FrYS2 (P63/mmc) by ML-HSE → estimated smallest direct band-gap energy Eg,dir 3.62 eV
Ca2CoH5 (I4mm) by ML-HSE → estimated smallest direct band-gap energy Eg,dir 1.48 eV
CsGaSe2 (I-42d) by ML-r²SCAN → estimated smallest direct band-gap energy Eg,dir 2.68 eV
Cu16OsMo7O32 (P1) by ML-r²SCAN → estimated smallest direct band-gap energy Eg,dir 0.55 eV
Ba2Zn3Si5F30 (C2/c) by ML-HSE → estimated smallest direct band-gap energy Eg,dir 8.80 eV
Ti7GeO6F18 (P-1) by ML-HSE → estimated smallest direct band-gap energy Eg,dir 3.58 eV
Na6SrI8 (Fm-3m) by ML-HSE → estimated smallest direct band-gap energy Eg,dir 4.91 eV
Sr7ScRe2O15 (P-1) by ML-r2SCAN+rVV10 → estimated smallest direct band-gap energy Eg,dir 0.23 eV
Sr2MnAs2 (Ibam) by ML-HSE → estimated smallest direct band-gap energy Eg,dir 1.79 eV
SrAl9Cr4PO23 (C2/c) by ML-r2SCAN+U → estimated smallest direct band-gap energy Eg,dir 1.91 eV
Li2PtS3 (P-31m) by ML-r2SCAN+rVV10 → estimated smallest direct band-gap energy Eg,dir 1.60 eV
Cs3(HMoO4)(MoO4) (P2_1/m) by ML-HSE → estimated smallest direct band-gap energy Eg,dir 5.82 eV
LaBi2BeO4Br2 (C222) by ML-HSE → estimated smallest direct band-gap energy Eg,dir 1.25 eV
K3Fe2GaO6 (P2_1) by ML-HSE → estimated smallest direct band-gap energy Eg,dir 4.42 eV
RbTiSe2 (C2/c) by ML-r2SCAN+rVV10 → estimated smallest direct band-gap energy Eg,dir 0.97 eV
HgGa2Te2S2 (C2) by ML-HSE → estimated smallest direct band-gap energy Eg,dir 1.78 eV
CaP2 (P21/c) by ML-r2SCAN+rVV10 → estimated smallest direct band-gap energy Eg,dir 1.08 eV
NaTc(SO4)2 (C2/m) by ML-r²SCAN → estimated smallest direct band-gap energy Eg,dir 0.98 eV
CaCd3S4 (P2/c) by ML-r²SCAN → estimated smallest direct band-gap energy Eg,dir 1.80 eV
CaSc2MnS4Br2 (P-43m) by ML-r2SCAN+rVV10 → estimated smallest direct band-gap energy Eg,dir 2.27 eV
LiGa7O2N6 (Pmc2_1) by ML-HSE → estimated smallest direct band-gap energy Eg,dir 2.96 eV
Sr6TeC6Se (Cm) by ML-HSE → estimated smallest direct band-gap energy Eg,dir 2.26 eV
Ag2HgGeTeS3 (Pc) by ML-HSE → estimated smallest direct band-gap energy Eg,dir 1.14 eV
Ag2GeOS2 (Cmc21) by ML-GW (G0W0 from r2SCAN) → estimated smallest direct band-gap energy Eg,dir 1.99 eV
Li16Hf3ZrTe16 (I-42m) by ML-r2SCAN+rVV10 → estimated smallest direct band-gap energy Eg,dir 1.94 eV
FrNaTiO3 (C2/c) by ML-HSE → estimated smallest direct band-gap energy Eg,dir 5.18 eV
LiPrW2O8 (P-1) by ML-r²SCAN (remark: 4f levels left out) → estimated smallest direct band-gap energy Eg,dir 4.10 eV
KRbBa2Hf2Ta2O12 (P-4m2) by ML-HSE → estimated smallest direct band-gap energy Eg,dir 4.27 eV
AlVPb2O6 (I-43m) by ML-r²SCAN → estimated smallest direct band-gap energy Eg,dir 2.86 eV
LaYGa2O6 (P31m) by ML-r²SCAN → estimated smallest direct band-gap energy Eg,dir 4.16 eV
Bi2RuSe5 (C2/m) by ML-r²SCAN → estimated smallest direct band-gap energy Eg,dir 0.43 eV
Rb2AuVS4 (Fddd) by ML-r2SCAN+rVV10 → estimated smallest direct band-gap energy Eg,dir 1.31 eV